Estimated by a model fitted to DFT

1. SiC in P63mc, C-site Cu with an adjacent C vacancy carrying total charge +1, 4H: ML-estimated r2SCAN diffusion barrier 4.16 eV
2. diamond-cubic Ge, Zn at a Ge site next to a H interstitial: surrogate HSE06 binding energy for all-neutral constituents 1.77 eV